Rough figures, taken from calculations and perturbed at random

monoclinic HfO2, pair made of a sulfur substitutional on oxygen and a strontium substitutional on hafnium (S_O–Sr_Hf); approximate HSE06; E_bind (S_O[0] + Sr_Hf[−2] ⇌ (S_O-Sr_Hf)[−2], energy cost of separating the pair) 0.22 eV